# Machine-learning estimates for possibly hypothetical materials (not first-principles results)

Rh2In3Mn3 (space group P-62m)
functional: ML-DFT (r2SCAN)
density of states at the Fermi level: 0.432 per eV per atom

RhCoY4 (space group C2/m)
functional: ML-DFT (r2SCAN)
cell volume per atom: 25.8 Å³/atom